Properties predicted by machine learning for real and hypothetical materials (not calculations)

ordered GeTe₀.₅S₀.₅ in Pmc2₁, evaluated at temperature T = 300 K
functional: ML-r2SCAN+rVV10
isotopically pure κ_ph: 1.99 W/m·K